compound; symmetry; functional; volume per atom [Å3/atom]
FrYbO2; R-3m; ML-r²SCAN+rVV10; 18.5
monoclinic Hf4AuZnN2; C2/c; ML-r2SCAN; 15.5